BeGa4S7 (space group C2) / ML-r2SCAN / effective hole mass: 1.12 m₀
cubic Cs₂KVBr₆ (space group Fm3̄m, No. 225) / ML-r2SCAN+U+rVV10 / effective hole mass: 7.0 m₀
Ag6Si2S7 (space group P21) / ML-r2SCAN / effective hole mass: 1.94 m₀
tetragonal Cs₇Li₃Mg₆H₂₂ (space group P4mm, No. 99) / ML-r2SCAN / effective hole mass: 1.22 m₀